formula  functional  remark  work of separation [J m⁻²]
TiSi2(001) (Cmcm)/BiPO4(10-10)  ML-r²SCAN+rVV10  this method failed a lab check  1.04